# A fitted model's guesses

According to ML-r²SCAN, Al<sub>9</sub>GaFe<sub>9</sub>Si<sub>2</sub>Pt<sub>3</sub> (space group R3) has a bulk modulus of 143 GPa.
At the ML-r2SCANh level, SrLa<sub>2</sub>O<sub>4</sub> (space group Pnma) shows a static dielectric constant of 29.4.
At the ML-r²SCAN level, one oxygen and one silicon atom with their lattice sites swapped in SiO<sub>2</sub> (space group Pa-3) (charge: 0) shows an energy to exchange two nearby atoms of 12.12 eV.
According to ML-r2SCAN+U+rVV10, a (001)-oriented surface of HfVO<sub>4</sub>(OH) (space group P2<sub>1</sub>/c) has a surface energy of 0.82 J/m2.
According to ML-r2SCAN, quasi-harmonic to first order, NaYZn (space group P-3m1) has a mean linear thermal expansion at 300 K by r2SCAN of 24.5 10⁻⁶/K.
According to ML-r²SCAN, Mg<sub>2</sub>Zn<sub>7</sub>Sn<sub>3</sub>Ge<sub>3</sub>N<sub>14</sub> (space group I-4) has an electronic permittivity of 6.13.
At the ML-r²SCAN level, Ti<sub>10</sub>NbFe<sub>17</sub>S<sub>48</sub> (space group C2/m) shows a bulk modulus of 45.4 GPa.
At the ML model of a learned potential level, melt-quenched amorphous Ge<sub>31</sub>S<sub>21</sub>Se<sub>48</sub> shows a density of 3.46 g/cm³.